Neural-network predictions for real and hypothetical materials (not simulated directly):

Task: estimate the ML-HSE06 + spin-orbit coupling result for the Ga0.25In0.75P–In0.4375Al0.5625As0.375Sb0.625 heterointerface, strained to InP (001) (remark: this method failed a lab check).
Answer: CBM of In0.4375Al0.5625As0.375Sb0.625 relative to In0.75Ga0.25P 0.54 eV

Task: estimate the ML-r²SCAN+rVV10 result for monolayer ZrNCl on Bi(0001).
Answer: unrelaxed separation energy per unit area 0.21 J/m2

Q: What does ML-r²SCAN+rVV10 with HSE06 band edges give for the interface between Mo(110) and wurtzite-structured ZnO(10−10)?
A: The Ec − EF at the interface is -0.16 eV.

Q: What does ML-r²SCAN give for a (101)-oriented surface of InBiY2O7 [No. 2]?
A: The ionization energy is 6.33 eV.

Task: estimate the ML-r²SCAN with HSE06 band edges result for the H-terminated diamond(001)/LaZn interface (remark: this method failed a lab check).
Answer: Ec − EF at the interface 3.63 eV

Task: estimate the ML-r²SCAN result for amorphous Al44Co10W46 alloy (remark: a learned potential made the glass).
Answer: ΔE_form 0.11 eV/atom

Q: What does ML-r²SCAN+U+rVV10 give for a (100)-oriented surface of FeMnP4O12 [No. 15]?
A: The surface energy γ is 0.75 J/m2.

Task: estimate the ML-HSE result for the point defect N(i) in Ni5Ge2N6 [No. 15] (remark: further charges may be stable).
Answer: ε(+1/0) − Ev 0.77 eV

Task: estimate the ML-r²SCAN+U and HSE06 result for CoNaP3O9 [No. 188].
Answer: static relative permittivity 5.35

Task: estimate the ML-r²SCAN with HSE06 band edges result for the point defect Li(Ca) in SnCaSr [No. 62] (remark: further charges may be stable).
Answer: ε(0/−1) − Ev 0.00 eV

Q: What does ML-r²SCAN+U give for Rb2GeVF6 [No. 225] (for T = 300 K)?
A: The lattice thermal conductivity κl in the absence of isotopic disorder is 1.41 W/(m·K).

Q: What does ML-HSE06, on the structure from r²SCAN+rVV10 give for TaZrONSe2 [No. 4]?
A: The ion-clamped dielectric constant from the HSE06 hybrid functional is 9.3.

Task: estimate the ML-r²SCAN result for a-GeYOxNy (Ge:Y = 78:22, O:N = 83:17) (remark: a learned potential made the glass).
Answer: estimated gap with tail states 3.06 eV

Task: estimate the ML-HSE result for Y2Se2S [No. 5].
Answer: electronic contribution to the dielectric constant 6.24

Task: estimate the ML-r²SCAN result for Al8Ag7NaO16 [No. 1].
Answer: ε∞ (r2SCAN) 3.74

Task: estimate the ML-HSE06 + spin-orbit coupling result for the Ge0.90625Si0.09375–Ge0.65625Si0.34375 heterointerface, strained to Cd0.625Mg0.375S (110) (remark: this method failed a lab check).
Answer: CBM of Si0.34375Ge0.65625 relative to Si0.09375Ge0.90625 0.02 eV

Q: What does ML-r²SCAN give for the neutral point defect Vac(Te) in Be2BTe3F [No. 167] (Te-rich limit)?
A: The formation energy E_f is 3.04 eV.

Task: estimate the ML-r²SCAN+rVV10 result for PbCa9Ra2Se12 [No. 5].
Answer: direction-averaged phonon thermal conductivity of the isotopically pure crystal at room temperature from the Boltzmann transport equation with r2SCAN 1.76 W/(m·K)

Task: estimate the ML-r²SCAN+rVV10 result for the interface between Ag(111) and Sc-terminated aluminium diboride-structured ScB2(0001) (remark: this method failed a lab check).
Answer: interface separation energy 2.78 J/m2

Q: What does ML-r²SCAN+rVV10 give for amorphous Co48In30Nb22 oxide (remark: a learned potential made the glass)?
A: The volumetric mass density is 5.80 g/cm³.

Q: What does ML-r²SCAN give for SrScIn6O12 [No. 148]?
A: The intrinsic resistivity at 300 K is 76 μΩ·cm.

Task: estimate the ML-r²SCAN+rVV10 result for Bi4Pb3Te6 [No. 166].
Answer: shear elastic modulus 21.5 GPa

Q: What does ML-r²SCAN+rVV10 give for CsTl2Br7 [P-1]?
A: The effective hole mass is 4.1 m₀.

Task: estimate the ML-r²SCAN result for Sr3Si2B6C7 [No. 12] (temperature: 300).
Answer: direction-averaged phonon thermal conductivity of the isotopically pure crystal at room temperature from the Boltzmann transport equation with r2SCAN 27.9 W/(m·K)

Q: What does ML-HSE give for Sc2PbN [P63/mmc]?
A: The estimated VBM–CBM gap is 0.00 eV.

Task: estimate the ML-r²SCAN result for TaBa2Li3N4 [No. 15].
Answer: average electron effective mass 1.20 m₀

Q: What does ML-r²SCAN+rVV10 give for a Sr3GeO(100) (Pnma)/InP(111)B (F-43m) stack, lattice match 2 (remark: this method failed a lab check)?
A: The work of separation per unit area is 1.75 J/m2.

Task: estimate the ML-r²SCAN with HSE06 band edges result for the point defect Mg(Sc) in ScNbO4 [No. 33] (growth conditions most conducive to defect formation) (remark: further charges may be stable).
Answer: formation energy with the Fermi level at midgap 0.25 eV

Q: What does ML-r²SCAN+rVV10 give for C5H4BrNO3 [Pna21]?
A: The shear elastic modulus is 6.5 GPa.

Task: estimate the ML-r²SCAN result for Ba3CaSn12O16 [P-42m].
Answer: direction-averaged phonon thermal conductivity of the isotopically pure crystal at room temperature from the Boltzmann transport equation with r2SCAN 1.43 W/(m·K)

Task: estimate the ML-HSE06 + spin-orbit coupling result for the In0.75Ga0.25As0.625P0.375–Al0.6875In0.3125As heterointerface, strained to In0.6875Ga0.3125P (001) (remark: this method failed a lab check).
Answer: CBM of In0.3125Al0.6875As relative to In0.75Ga0.25As0.625P0.375 0.74 eV

Task: estimate the ML-r²SCAN+rVV10 result for the interface between Cr(110) and anti-CdI2-structured Ta2C(0001) (remark: this method failed a lab check).
Answer: interface separation energy 5.08 J/m2